Q: What does ML-r2SCAN with HSE06 band edges give for Se on In's site in K2InBSe4 (I-4) (remark: further charges may be stable)?
A: The charge-state transition level (+1/0) referenced to the VBM is 0.80 eV.